Rough figures, taken from calculations and perturbed at random

Crystal  Space group  System  Theory  Remark  Result
4H-SiC  P63mc  S on C's site next to vanadium (V, which isn't a vacancy) on Si's site  approximate HSE06  -  binding energy (positive if they attract) (S_C(+2) + vanadium_Si(0) → S_C–vanadium_Si(+2)) 1.06 eV
monoclinic ordered Hf0.5Zr0.5O2  Pc  complex formed by a W atom occupying a Hf lattice site and a F atom occupying an O lattice site, chemically ordered alloy  approximate HSE06  -  binding energy (positive if they attract) (F_O(+1) + W_Hf(0) → F_O–W_Hf(+1)) 0.04 eV
wurtzite AlN  P6_3mc  complex formed by a vacant N site and a Hf atom occupying an Al lattice site  approximate HSE06  -  binding energy (positive if they attract) (Hf_Al(+1) + v_N(+1) → Hf_Al–v_N(+2)) -0.14 eV
rhombohedral LaAlO3  -  complex formed by a vacant O site and a F atom occupying an O lattice site  approximate HSE06  -  binding energy (positive if they attract) (Fermi level at the valence band's top) -0.26 eV
diamond cubic Si  -  complex formed by C in an interstitial position and a substitutional Ga atom  approximate HSE06  -  binding energy (positive if they attract) (between neutral defects) 1.55 eV
α-Al2O3  R-3c  oxygen–aluminum divacancy  approximate HSE06  the host may rearrange around v_Al–v_O(-3); v_Al can rearrange into a lower defect  binding energy (positive if they attract) (Fermi level at the conduction band's bottom) -0.13 eV
wurtzite GaN  -  complex formed by a P atom occupying a N lattice site and an O atom occupying a N lattice site  approximate HSE06  -  binding energy (positive if they attract) (O_N(+1) + P_N(0) → O_N–P_N(+1)) 0.14 eV
monoclinic ZrO2  -  complex formed by a Sc atom occupying a Zr lattice site and a Nb atom occupying a Zr lattice site  approximate HSE06  the host may rearrange around Sc_Zr(+1)  binding energy (positive if they attract) (Fermi level at the host's own trapped hole's level) 0.31 eV
zinc-blende GaAs  F-43m  Se on As's site next to Si on As's site  approximate HSE06  -  binding energy (positive if they attract) (between neutral defects) 1.7 eV
monoclinic InGaZnO4  P2/m  complex formed by F in an interstitial position and a Li atom occupying a Zn lattice site, chemically ordered alloy  approximate HSE06  Li_Zn–F_i(+2) can rearrange into a lower defect; Li_Zn–F_i can rearrange into a lower defect; F_i(+1) can rearrange into a lower defect; F_i can rearrange into a lower defect  binding energy (positive if they attract) (Li_Zn(+1) + F_i(+1) → Li_Zn–F_i(+2)) 0.3 eV
orthorhombic HfO2  Pca2_1  complex formed by a Zr atom occupying a Hf lattice site and a Si atom occupying a Hf lattice site  approximate HSE06  -  binding energy (positive if they attract) (Si_Hf(-1) + Zr_Hf(0) → Si_Hf–Zr_Hf(-1)) -0.14 eV
beta-Si3N4  P6_3/m  complex formed by a vacant N site and a B atom occupying a Si lattice site  approximate HSE06  B_Si–v_N(-4) can rearrange into a lower defect; the host may rearrange around B_Si–v_N(-4); B_Si–v_N(-4) may not be converged  binding energy (positive if they attract) (B_Si(-1) + v_N(-3) → B_Si–v_N(-4)) -1.59 eV